ML estimates for possibly hypothetical materials (not first-principles results):

With ML-r²SCAN+U shifted to the HSE06 gap, we obtain for the calcium cobalt oxide Ca₂CoO₄ (No. 14) a birefringence at 589 nm of 0.129.
Calculations on CeMo6Se8 (R-3) with ML-DFT (r2SCAN) yield a lowest plasma frequency of 0.72 eV.
Calculations on HfZrTaPt (F-43m) with ML-DFT (r2SCAN) yield an interband ε2 (5 eV) of 10.5.
Calculations on Pb₃Ni₃(SnO₆)(PO₄)₂ (No. 150) with ML-DFT (r2SCAN) yield a largest thickness coupling k2 of 1.31 %.
With ML-DFT (r2SCAN), we obtain for Mg₄In₂Ga₃Cu₈Au₃ (No. 12) a cohesive energy of 3.27 eV/atom.
With ML-DFT (r2SCAN), we obtain for the silver aluminum rhodium sulfide Ag₈AlRh₇S₁₆ (No. 13) a universal anisotropy index of 2.62.
Calculations on a-B₀.₅₆Si₀.₁₆O₀.₁₅C₀.₁₃ (1.914 g/cc) with ML-r²SCAN with HSE06's shift (remark: a learned potential made the glass; this method failed a lab check) yield a refractive index at 633 nm of 2.75.
With ML-DFT (r2SCAN), we obtain for intermetallic Ta₃V₂Ru (No. 74) a plasmonic quality −ε1/ε2 at 633 nm of 0.03.